gallium monoselenide (P63/mmc), nitrogen replacing selenium, growth conditions most conducive to defect formation by ML-r2SCAN+rVV10 with HSE06 band edges (remark: further charges may be stable) → energy of defect formation with the Fermi level at the gap centre 1.47 eV
BeMgN4PY (I-4), antisite nitrogen on the beryllium sublattice, growth conditions most conducive to defect formation by ML-r2SCAN with HSE06 band edges (remark: further charges may be stable) → energy of defect formation with the Fermi level at the gap centre 5.44 eV
GeN8P4Sn (Pc), silicon replacing phosphorus by an ML model of the study of a defect (r2SCAN+rVV10, against HSE06's band edges, with one trapped carrier's self-interaction removed) (remark: further charges may be stable) → ΔE_f of the defect at midgap under optimal growth conditions for its formation 0.51 eV
zirconium(IV) silicate (I41/a), hydrogen in an interstitial position, growth conditions most conducive to defect formation by ML-r2SCAN with HSE06 band edges (remark: further charges may be stable) → energy of defect formation with the Fermi level at the gap centre 1.35 eV
BiLaS3 (Pnma), magnesium replacing bismuth by an ML model of the study of a defect (r2SCAN, against HSE06's band edges) (remark: further charges may be stable) → ΔE_f of the defect at midgap under optimal growth conditions for its formation 0.60 eV
CdHgSeTe (R3m), dysprosium replacing mercury, growth conditions most conducive to defect formation by ML-r2SCAN+rVV10 with HSE06 band edges (remark: further charges may be stable) → energy of defect formation with the Fermi level at the gap centre 1.17 eV
tungsten(IV) selenide (P63/mmc), arsenic replacing selenium by an ML model of the study of a defect (r2SCAN+rVV10, against HSE06's band edges) (remark: further charges may be stable) → ΔE_f of the defect at midgap under optimal growth conditions for its formation 0.30 eV
Pb2S3 (C2/c), sulfur-site vacancy, growth conditions most conducive to defect formation by ML-r2SCAN+rVV10 with HSE06 band edges (remark: further charges may be stable) → energy of defect formation with the Fermi level at the gap centre 0.41 eV